# Values estimated by a neural network for real and hypothetical materials

When amorphous hafnium zirconium aluminum oxynitride (Hf0.56Zr0.26Al0.18O1.486N0.283) is calculated with ML-r2SCAN+rVV10 (remark: a learned potential made the glass), the density ρ is 7.68 g/cm³.